# Properties predicted by machine learning for materials that may not exist

Calculations on Ba and Y on each other's sites in BaY2 (space group Fd-3m) (charge: 0) with ML-DFT-r2SCAN yield a defect formation energy E_form of a closely spaced antisite pair of 0.5 eV.
Calculations on Sr and H on each other's sites in C7H11NO8Sr (space group P-1) (charge: 0) with ML-DFT-r2SCAN yield a defect formation energy E_form of a closely spaced antisite pair of 2.7 eV.
With ML-DFT-r2SCAN, we obtain for La and Bi on each other's sites in Bi2La4O9 (space group Pbam, orthorhombic) (charge: 0) a defect formation energy E_form of a closely spaced antisite pair of 0.5 eV.
With ML-DFT-r2SCAN, we obtain for Cu and Sb on each other's sites in SrCu2Sb2 (space group C2/c, monoclinic) (charge: 0) a defect formation energy E_form of a closely spaced antisite pair of 1.9 eV.
Calculations on Ni and Hf on each other's sites in Ni2Hf7O16 (space group R-3, rhombohedral) (charge: 0) with ML-DFT-r2SCAN yield a defect formation energy E_form of a closely spaced antisite pair of 1.5 eV.
Calculations on Ag and Pt on each other's sites in ScPt2Ag (space group P4/mmm, tetragonal) (charge: 0) with ML-DFT-r2SCAN yield a defect formation energy E_form of a closely spaced antisite pair of 0.3 eV.
Calculations on Cu and Be on each other's sites in CuBe2CoO4 (space group P-3m1, trigonal) (charge: 0) with ML-r²SCAN+U yield a defect formation energy E_form of a closely spaced antisite pair of 1.6 eV.
With ML-DFT-r2SCAN, we obtain for Ga and La on each other's sites in LaGaTe2 (space group R-3m, rhombohedral) (charge: 0) a defect formation energy E_form of a closely spaced antisite pair of 1.2 eV.
With ML-DFT-r2SCAN, we obtain for Au and Cu on each other's sites in Cu3AuGe (space group Cmcm, orthorhombic) (charge: 0) a defect formation energy E_form of a closely spaced antisite pair of 0.1 eV.
Calculations on Ba and Te on each other's sites in BaAl2TeSeO9 (space group Cc, monoclinic) (charge: 0) with ML-DFT-r2SCAN yield a defect formation energy E_form of a closely spaced antisite pair of 2.7 eV.
With ML-DFT-r2SCAN, we obtain for Ba and Y on each other's sites in Ba3YB9O18 (space group P63/m) (charge: 0) a defect formation energy E_form of a closely spaced antisite pair of 2.2 eV.
With ML-r²SCAN+rVV10, we obtain for Se and Tl on each other's sites in Tl2Se2S (space group P2_1/c, monoclinic) (charge: 0) a defect formation energy E_form of a closely spaced antisite pair of 1.5 eV.